Estimates for ideal, clean interfaces

ML-r2SCAN+rVV10 run on CoSn(0001) on a Ti₃AlC(111) substrate finished: work of separation = 4.55 J m-2
ML-r2SCAN+rVV10 run on Na(110) on a TiO₂(101) (P4₂/mnm) substrate (remark: this method failed a lab check: work of separation) finished: work of separation = 1.34 J m-2
ML-r2SCAN+rVV10 run on LaZn(110) on a TaB₂(10-11) substrate finished: work of separation = 2.57 J m-2
ML-r2SCAN+rVV10 run on NdB₆(111) on a TlI(010) substrate (remark: this method failed a lab check: work of separation) finished: work of separation = 0.49 J m-2
ML-r2SCAN+rVV10 run on CuSe₂(010) on an IrSi(101) substrate finished: work of separation = 1.3 J m-2
ML-r2SCAN+rVV10 run on TaSi₂(0001) on a Ti₃SiC₂(0001) substrate finished: work of separation = 4.81 J m-2
ML-r2SCAN+rVV10 run on Ba(110) on a Si₃N₄(0001) (β-silicon nitride type) substrate (remark: this method failed its lab check) finished: work of separation = 2.11 J m-2
ML-r2SCAN+rVV10 run on BaSnO₃(110) on a NaTmS₂(10-14) substrate finished: work of separation = 0.89 J m-2
ML-r2SCAN+rVV10 run on RbHoSe₂(10-11) on a Sr₂NI(10-11) substrate finished: work of separation = 0.75 J m-2
ML-r2SCAN+rVV10 run on MgSiAs₂(110) on a Sr₂Sn(001) substrate finished: work of separation = 1.06 J m-2
ML-r2SCAN+rVV10 run on Ti₂AlN(0001) on a Sc₅Ge₃(0001) substrate finished: work of separation = 3.55 J m-2
ML-r2SCAN+rVV10 run on MgI₂(0001) on a BaGeO₃(001) substrate finished: work of separation = 0.24 J m-2
ML-r2SCAN+rVV10 run on Au(111) on ZrC(001) (rock salt structure) (remark: this method has passed no lab check, and failed one on pairs that react) finished: work of separation = 1.99 J m-2
ML-r2SCAN+rVV10 run on hexagonal C(0001) on a Ta(110) substrate finished: work of separation = 1.34 J m-2
ML-r2SCAN+rVV10 run on FePt(001) on an AlAs(110) substrate (remark: this method failed a lab check: work of separation) finished: work of separation = 2.83 J m-2
ML-r2SCAN+rVV10 run on YH₂(111) on a Sc₂O₂S(0001) substrate (remark: this method failed a lab check: work of separation) finished: work of separation = 1.85 J m-2
ML-r2SCAN+rVV10 run on hexagonal NbN(10-10) on a PtSb(10-11) substrate finished: work of separation = 1.23 J m-2
ML-r2SCAN+rVV10 run on ThIr₅(0001) on a Cu₂CdSnTe₄(001) substrate (remark: this method failed a lab check: work of separation) finished: work of separation = 2.25 J m-2
ML-r2SCAN+rVV10 run on MoGe₂(101) on a cubic C(100) substrate (remark: this method failed a lab check: work of separation) finished: work of separation = 3.61 J m-2
ML-r2SCAN+rVV10 run on Al(100) on a LaCuO₃(01-12) substrate finished: work of separation = 7.21 J m-2
ML-r2SCAN+rVV10 run on Rh(111) on a Ti-terminated 211 MAX-structured Ti₂GaC(0001) substrate (remark: this method has passed no lab check, and failed one on pairs that react) finished: work of separation = 6.03 J m-2
ML-r2SCAN+rVV10 run on Ir(111) on a CuTe(001) substrate finished: work of separation = 1.55 J m-2
ML-r2SCAN+rVV10 run on Nb(110) on a tungsten carbide-structured MoC(10−10) substrate (remark: this method has passed no lab check, and failed one on pairs that react) finished: work of separation = 5.99 J m-2
ML-r2SCAN+rVV10 run on ScPt(111) on a ScRh₃(100) substrate finished: work of separation = 3.81 J m-2